amorphous (Sn₀.₆₉Zr₀.₁₉Ge₀.₁₂)O₂ by ML-r2SCAN+rVV10 (remark: a learned potential made the glass) -> Young's modulus 123 GPa
CoCs₂O₄ (space group Pnma) by ML-r2SCAN+U (remark: without LO-TO splitting) -> highest zone-center phonon 869 cm⁻¹
interface of InP with In₀.₁₈₇₅Al₀.₈₁₂₅As₀.₆₈₇₅Sb₀.₃₁₂₅ on InP(001) by ML-HSE06 + spin-orbit coupling (remark: this method failed a lab check) -> hole barrier from the first layer into the second -0.42 eV
AgBi₂NaSc₂Te₈(101̄2) surface (space group P6₃/mmc) by ML-RPBE -> adsorption energy of H by RPBE 0.10 eV